RbOH·H2O (Cmc2_1), (210) surface, from the bulk band edges / ML-r2SCAN meta-GGA / ionization potential: 5.37 eV
BaSrSiSe4 (Ama2), (110) surface, from the bulk band edges / ML-r2SCAN+rVV10 / ionization potential: 6.15 eV
MgP4O11 (P21/c), (011) surface, from the bulk band edges / ML-HSE06 hybrid DFT / ionization potential: 10.14 eV
BaCuTiS3 (Cmcm), (010) surface, from the bulk band edges / ML-HSE06 hybrid DFT / ionization potential: 2.71 eV
Cd3Zn12CoSe16 (I-43m), (100) surface, from the bulk band edges / ML-r2SCAN+rVV10 / ionization potential: 5.68 eV
SrV2O6 (C2/m), (010) surface, from the bulk band edges / ML-HSE06 hybrid DFT / ionization potential: 7.94 eV
Sc2N2Se (C2/c), (31-1) surface, from the bulk band edges / ML-r2SCAN meta-GGA / ionization potential: 4.05 eV
GeSe3S (P-1), (100) surface, from the bulk band edges / ML-r2SCAN meta-GGA / ionization potential: 5.72 eV